Crystal & Functional & Remark & Electron barrier height [eV] \\
\hline
Bi₂Se₃ monolayer on a Ti₂CCl₂ electrode & ML-r2SCAN+rVV10 with HSE06 band edges & this method failed a lab check & -0.57 \\
ZrNCl monolayer on a Fe(110) electrode & ML-r2SCAN+rVV10 with HSE06 band edges & this method failed a lab check & 0.07 \\
α-In₂Se₃ monolayer (octahedral In down) on a VN(100) electrode & ML-r2SCAN+rVV10 with HSE06 band edges & this method failed a lab check & -0.50 \\
HfS₂ monolayer on a Nb(110) electrode & ML-r2SCAN+rVV10 with HSE06 band edges & this method failed a lab check & 0.44 \\
MoS₂ monolayer on a 1T-TaS₂ electrode & ML-r2SCAN+rVV10 with HSE06 band edges & this method failed a lab check & 1.06 \\
GaSe monolayer on a NiAl(110) electrode & ML-r2SCAN+rVV10 with HSE06 band edges & this method failed a lab check & 1.03 \\
GeS monolayer on a TiN(110) electrode & ML-r2SCAN+rVV10 with HSE06 band edges & this method failed a lab check & 1.23 \\
α-In₂Se₃ monolayer (tetrahedral In down) on a CoSi₂(110) electrode & ML-r2SCAN+rVV10 with HSE06 band edges & this method failed a lab check & 0.42 \\
Sb₂Te₃ monolayer on a Pt₃Sn(111) electrode & ML-r2SCAN+rVV10 with HSE06 band edges & this method failed a lab check & -0.02 \\
Bi₂Se₃ monolayer on a Pd(111) electrode & ML-r2SCAN+rVV10 with HSE06 band edges & this method failed a lab check & -0.49 \\
SnS monolayer on a NbSe₂ electrode & ML-r2SCAN+rVV10 with HSE06 band edges & this method failed a lab check & 1.87 \\
phosphorene monolayer on a TiSe₂ electrode & ML-r2SCAN+rVV10 with HSE06 band edges & this method failed a lab check & 1.27 \\
monolayer MoSe2 on Ca2N & ML-r2SCAN+rVV10 with HSE06 band edges & this method failed a lab check & 0.53 \\
ZrSe₂ monolayer on a Rh(111) electrode & ML-r2SCAN+rVV10 with HSE06 band edges & this method failed a lab check & 0.41 \\
monolayer SnSe on PdTe2 & ML-r2SCAN+rVV10 with HSE06 band edges & this method failed a lab check & 1.09 \\
GeSe monolayer on a Zr(0001) electrode & ML-r2SCAN+rVV10 with HSE06 band edges & this method failed a lab check & 1.13 \\